ML-r²SCAN predicts that the amorphous HfSiO4/Pt3Ni interface (remark: a learned potential made the glass; this method failed a lab check) has an effective work function of the metal on the dielectric of 5.30 eV.
ML-r²SCAN gives the amorphous SiO2/Co3Cd interface (remark: a learned potential made the glass; this method failed a lab check) an effective work function of the metal on the dielectric of 3.81 eV.
ML-r²SCAN gives the amorphous HfO2/RuRe interface (remark: a learned potential made the glass; this method failed a lab check) an effective work function of the metal on the dielectric of 4.27 eV.
ML-r²SCAN gives Hf3Mg on amorphous HfO2 (remark: a learned potential made the glass; this method failed a lab check) an effective work function of the metal on the dielectric of 3.37 eV.
ML-r²SCAN predicts that crystalline Ti3MoN4 on amorphous Al2O3 (remark: a learned potential made the glass; this method failed a lab check) has an effective work function of the metal on the dielectric of 3.47 eV.
ML-r²SCAN gives the amorphous ZrO2/crystalline HfAlN2 interface (remark: a learned potential made the glass; this method failed a lab check) an effective work function of the metal on the dielectric of 3.60 eV.
ML-r²SCAN predicts that the amorphous Al2O3/crystalline PbTc interface, with 4.5 interfacial O atoms per nm² (remark: a learned potential made the glass; this method failed a lab check) has an effective work function of the metal on the dielectric of 4.77 eV.
ML-r²SCAN predicts that Sr3Tc on amorphous HfO2 (remark: a learned potential made the glass; this method failed a lab check) has an effective work function of the metal on the dielectric of 3.24 eV.
ML-r²SCAN gives the amorphous HfSiO4/crystalline Ti3Nb interface (remark: a learned potential made the glass; this method failed a lab check) an effective work function of the metal on the dielectric of 3.97 eV.
ML-r²SCAN gives AuIr on amorphous Al2O3 with 4.5 O/nm² between them (remark: a learned potential made the glass; this method failed a lab check) an effective work function of the metal on the dielectric of 6.12 eV.
ML-r²SCAN predicts that the amorphous ZrO2/crystalline Zr3Sc interface, with 4.5 interfacial O atoms per nm² (remark: a learned potential made the glass; this method failed a lab check) has an effective work function of the metal on the dielectric of 3.47 eV.
ML-r²SCAN predicts that the amorphous Al2O3/Be3Tc interface (remark: a learned potential made the glass; this method failed a lab check) has an effective work function of the metal on the dielectric of 3.80 eV.
ML-r²SCAN predicts that the amorphous SiO2/Bi3Nb interface (remark: a learned potential made the glass; this method failed a lab check) has an effective work function of the metal on the dielectric of 4.10 eV.
ML-r²SCAN predicts that PtV on amorphous HfO2 (remark: a learned potential made the glass; this method failed a lab check) has an effective work function of the metal on the dielectric of 4.22 eV.
ML-r²SCAN gives the amorphous HfO2/Ni3Pt interface, with 7 interfacial O atoms per nm² (remark: a learned potential made the glass; this method failed a lab check) an effective work function of the metal on the dielectric of 5.75 eV.
ML-r²SCAN gives the amorphous Al2O3/crystalline NbNi interface (remark: a learned potential made the glass; this method failed a lab check) an effective work function of the metal on the dielectric of 4.13 eV.